To the reader: each result here is what a machine-learned model estimates the named functional would give, not a calculation or measurement. Some random noise has been added.

Estimated total binding energy (energy released on assembling the neutral cluster from isolated neutral defects) for a monovacancy with one P and two S substituted in its first shell in silicon (ML-predicted HSE06): about 7.3 eV.
[ML-predicted HSE06] The capture energy (drop in energy on adding one neutral interstitial to the neutral cluster) for the complex formed when one Nb atom in an interstitial position joins a complex of one vacancy and three Sn on adjoining lattice sites in germanium is 2.29 eV.
Next is the Se_Si substitutional defect paired with a single Cu atom replacing Si at nearest-neighbour distance in SiGe, where ML-predicted HSE06 puts the binding energy (cost of moving the two defects far apart, all species neutral) at 1.73 eV.
What does ML-predicted HSE06 give for the defect-defect binding energy of the 1NN complex of a vacancy left by a missing Ge atom with substitutional Fe on the Si site in SiGe, ordered as zinc blende (the real alloy is random) (remark: all defects neutral)? about 1.87 eV.
